Approximate values from a learned model

When Ta<sub>7</sub>Nb<sub>18</sub>Ir<sub>5</sub>Ru<sub>11</sub> (C2/m, no. 12) is calculated with ML-r2SCAN meta-GGA, the hyperbolic window width is 0.00 eV.

We ran ML-r2SCAN meta-GGA on La<sub>2</sub>Rh<sub>3</sub>PdIn<sub>2</sub> (P3m1, no. 156) and found that its hyperbolic window width is 0.00 eV.

When Co2As (Cmmm) is calculated with ML-r2SCAN meta-GGA, the hyperbolic window width is 0.00 eV.

When InCoZnP<sub>2</sub> (I-4m2, no. 119) is calculated with ML-r2SCAN meta-GGA, the hyperbolic window width is 0.00 eV.

When Ac<sub>2</sub>Al<sub>9</sub> (Cmcm, no. 63) is calculated with ML-r2SCAN meta-GGA, the hyperbolic window width is 0.00 eV.

We ran ML-r2SCAN meta-GGA on Ba<sub>8</sub>CaMg<sub>2</sub> (Immm, no. 71) and found that its hyperbolic window width is 0.00 eV.

We ran ML-r2SCAN meta-GGA on Y6Sc2RuRh2Au (C2) and found that its hyperbolic window width is 0.00 eV.

When TaCu<sub>2</sub>Ba<sub>3</sub> (R-3, no. 148) is calculated with ML-r2SCAN meta-GGA, the hyperbolic window width is 0.00 eV.

We ran ML-r2SCAN meta-GGA on Zn2PtBi (P4/mmm) and found that its hyperbolic window width is 0.00 eV.

When Mg<sub>3</sub>ZrZn<sub>2</sub> (P2/m, no. 10) is calculated with ML-r2SCAN meta-GGA, the hyperbolic window width is 0.00 eV.

We ran ML-r2SCAN meta-GGA on SrPtZn<sub>2</sub> (Cmcm, no. 63) and found that its hyperbolic window width is 0.00 eV.

We ran ML-r2SCAN meta-GGA on Zr<sub>3</sub>Nb<sub>8</sub>Mo (P3m1, no. 156) and found that its hyperbolic window width is 0.00 eV.

When La<sub>4</sub>NiGa<sub>3</sub> (P-4m2, no. 115) is calculated with ML-r2SCAN meta-GGA, the hyperbolic window width is 0.00 eV.

We ran ML-r2SCAN meta-GGA on Zr<sub>4</sub>InN<sub>2</sub>S (P-6m2, no. 187) and found that its hyperbolic window width is 0.00 eV.

We ran ML-r2SCAN meta-GGA on La<sub>3</sub>Ag<sub>4</sub>Sn<sub>4</sub> (Immm, no. 71) and found that its hyperbolic window width is 0.00 eV.

When Th4Ti3SbP2O6 (I4mm) is calculated with ML-r²SCAN+rVV10, the hyperbolic window width is 0.27 eV.

When Sc<sub>5</sub>Ta<sub>3</sub>Ti<sub>2</sub>Si<sub>2</sub> (I4/mcm, no. 140) is calculated with ML-r2SCAN meta-GGA, the hyperbolic window width is 0.00 eV.

We ran ML-r2SCAN meta-GGA on DyCd<sub>2</sub>InCo<sub>2</sub>Pt<sub>3</sub> (Pnma, no. 62) and found that its hyperbolic window width is 0.00 eV.

We ran ML-r2SCAN meta-GGA on LiMo<sub>2</sub>Al<sub>2</sub>B<sub>2</sub> (Cmmm, no. 65) and found that its hyperbolic window width is 0.04 eV.

We ran ML-r2SCAN meta-GGA on Sr<sub>2</sub>Al<sub>6</sub>As<sub>5</sub> (I4/mmm, no. 139) and found that its hyperbolic window width is 0.14 eV.

We ran ML-r2SCAN meta-GGA on Ti3Re2Sn (P4/mmm) and found that its hyperbolic window width is 0.00 eV.

When SrLa2ZrNb2Ir4 (I-4m2) is calculated with ML-r2SCAN meta-GGA, the hyperbolic window width is 0.00 eV.

We ran ML-r2SCAN meta-GGA on Y<sub>2</sub>ScMgN (P4/mmm, no. 123) and found that its hyperbolic window width is 0.00 eV.

We ran ML-r2SCAN meta-GGA on Nb<sub>2</sub>AlCd<sub>2</sub> (P4/mbm, no. 127) and found that its hyperbolic window width is 0.00 eV.

When Hf<sub>2</sub>ZnZr<sub>3</sub> (Cmmm, no. 65) is calculated with ML-r2SCAN meta-GGA, the hyperbolic window width is 0.00 eV.

We ran ML-r2SCAN meta-GGA on La<sub>2</sub>SiGe<sub>7</sub>HIr<sub>9</sub> (Pc, no. 7) and found that its hyperbolic window width is 0.00 eV.

When SrPt<sub>2</sub>CuSn (I-4m2, no. 119) is calculated with ML-r2SCAN meta-GGA, the hyperbolic window width is 0.00 eV.

We ran ML-r²SCAN+rVV10 on Ho<sub>3</sub>AsSeS (P3m1, no. 156) and found that its hyperbolic window width is 0.00 eV.

When Al2 Cu1 Pt1 Sr1 (P2$_1$/m) is calculated with ML-r²SCAN+rVV10, the hyperbolic window width is 0.00 eV.

When Ca<sub>2</sub>LaPt<sub>5</sub> (I4/mmm, no. 139) is calculated with ML-r²SCAN+rVV10, the hyperbolic window width is 0.00 eV.

We ran ML-r2SCAN meta-GGA on NbPt<sub>7</sub> (C2/m, no. 12) and found that its hyperbolic window width is 0.00 eV.

When MnV<sub>2</sub>S<sub>6</sub> (I4/mmm, no. 139) is calculated with ML-r2SCAN meta-GGA, the hyperbolic window width is 0.01 eV.